These calculated values have been blurred a little, so none is exact

With approximate HSE06, we obtain for a complex of Lu on the Hf site and interstitial Li in monoclinic HfO2 [P21/c] (remark: some electrons of Lu_Hf–Li_i(-1) may be the host's own) a transition level above valence band (0/-1) of 5.95 eV.